Neural-network predictions for known or invented materials.

ML-r²SCAN+rVV10 run on Li(110) coating on BeAl₂O₄(101) (remark: this method failed a lab check) finished: work of separation (WoS) = 1.5 J/m²
ML-r²SCAN+rVV10 run on Pt(111) on SiO2(100) (rutile structure) (remark: this method failed a lab check) finished: work of separation (WoS) = 0.4 J/m²